Approximate values from a learned model for possibly hypothetical materials (not simulated directly):

barium magnesium tetrafluoride (BaMgF4) [Cmc21, #36], Fe_Mg defect
functional: ML-DD-RSH-CAM
remark: further charges may be stable
(+1/0) donor level below the conduction band: 5.22 eV

LaY2Ag3F12 [P-6, #174], V_F defect
functional: ML-DD-RSH-CAM
remark: further charges may be stable
(+1/0) donor level below the conduction band: 2.05 eV

Ag2GaAlS4 [I-4, #82], Y_Ag defect
functional: ML-HSE
remark: further charges may be stable
(+1/0) donor level below the conduction band: 0.42 eV

ZnAlGaO4 [R3m, #160], H_i defect
functional: ML-r²SCAN with HSE06 band edges
remark: further charges may be stable
(+1/0) donor level below the conduction band: 0.23 eV

AgZn2GaTe4 [I-42m, #121], Ga_Zn defect
functional: ML-r²SCAN with HSE06 band edges
remark: further charges may be stable
(+1/0) donor level below the conduction band: 0.12 eV

Y2ScAlS6 [R3, #146], Y_Sc defect
functional: ML-HSE
remark: further charges may be stable
(+1/0) donor level below the conduction band: 2.95 eV

Sr2ZnS3 [Pnma, #62], Ho_Zn defect
functional: ML-r²SCAN with HSE06 band edges
remark: further charges may be stable; 4f levels left out
(+1/0) donor level below the conduction band: 0.22 eV

La2WO6 [Pmn21], La on W's site
functional: ML-r²SCAN with HSE06 band edges
remark: further charges may be stable
(+1/0) donor level below the conduction band: 3.31 eV

ScInGaN3 [P1], Fe on Ga's site
functional: ML-HSE
remark: further charges may be stable
(+1/0) donor level below the conduction band: 2.16 eV

ScInTe3 [Cmc21, #36], Te_In defect
functional: ML-HSE
remark: further charges may be stable
(+1/0) donor level below the conduction band: 0.74 eV

Ag2VO2(AsO4) [P-1, #2], N_O defect
functional: ML-r²SCAN with HSE06 band edges
remark: further charges may be stable
(+1/0) donor level below the conduction band: 2.28 eV

SrAu2Se2 [I41/amd, #141], V_Se defect
functional: ML-r²SCAN+rVV10 with HSE06 band edges
remark: further charges may be stable
(+1/0) donor level below the conduction band: 2.20 eV

SnSe2 [Fdd2], F on Se's site
functional: ML-HSE
remark: further charges may be stable
(+1/0) donor level below the conduction band: 0.88 eV

GaO2 [Pnma, #62], Cr_O defect
functional: ML-r²SCAN with HSE06 band edges
remark: further charges may be stable
(+1/0) donor level below the conduction band: 1.34 eV

Ca3Ga2P4 [C2/c, #15], Ge_Ga defect
functional: ML-r²SCAN with HSE06 band edges
remark: further charges may be stable
(+1/0) donor level below the conduction band: 0.39 eV

Cu2CdSnTe4 [I-42m], Cd on Cu's site
functional: ML-HSE
remark: further charges may be stable
(+1/0) donor level below the conduction band: 0.01 eV